These calculated values have been blurred a little, so none is exact.

Checked the approximate HSE06 hybrid DFT segregation energy (from the interior of Si) for Be substituting for Si at the interface between GaP and the Si(001) substrate (1.69×10¹⁴ atoms/cm²) and got -1.14 eV.
[approximate r2SCAN+rVV10 with HSE06 band edges] The conduction offset (film less substrate) for F-43m TiPtSn(110) on Fd-3m ZnGa2O4(110) is about -0.10 eV.
When Zr on Hf's site next to interstitial H in HfO2 (Pca21) is treated with approximate PBE0, the transition level above valence band (+1/-1) is 4.63 eV.
Turning to B on Si's site next to Ga on Si's site in alpha-quartz SiO2 (P3221), the approximate HSE06 hybrid DFT binding energy (positive if they attract) (Fermi level at mid-gap) amounts to about -1.18 eV.
Approximate HSE06 hybrid DFT puts the shift of the band offsets (In0.25Ga0.75N less GaN) for Ga- or In-site Mn at the In₀.₂₅Ga₀.₇₅N-on-GaN(0001) interface (2.85×10¹⁴ atoms/cm²) (remark: a nearly equal site gives another shift) at 0.13 eV.
Approximate LDA (Quantum ESPRESSO, on a learned potential's structure) puts the segregation energy per defect for a (101̄4) GB in Ru with S inserted in interstice 1 at about -2.8 eV.
If approximate HSE06 hybrid DFT is used for F on O's site next to Mg on Hf's site in monoclinic HfO2 (P21/c) (remark: the host may rearrange around F_O–Mg_Hf(+1)), the resulting transition level above valence band (+1/-1) is 0.78 eV.
The approximate HSE06 hybrid DFT prediction for the binding energy (positive if they attract) (Mn_Ga(+1) + O_N(+1) → Mn_Ga–O_N(+2)) of a manganese–oxygen defect pair (Mn(Ga)–O(N)) in wurtzite GaN (P6₃mc, No. 186) is -0.2 eV.
The approximate r2SCAN+rVV10 with HSE06 band edges prediction for the electron barrier of Cmcm ScGe2(010) on P63/mmc GaSe(0001) (remark: this method failed a lab check: a barrier's change between two metals on one substrate) is about 0.1 eV.
We report the approximate r2SCAN+rVV10 with HSE06 band edges electron barrier for Fm-3m NbC(100) on R-3m Bi4Te3(01-15) (remark: this method failed a lab check: a barrier's change between two metals on one substrate) as 0.06 eV.
The value we adopt for the approximate r2SCAN meta-GGA upper bound on the migration barrier (in all three dimensions) of Sn migration by the interstitial mechanism in SiC (P63mc, 4H, charge +2) is about 3.5 eV.
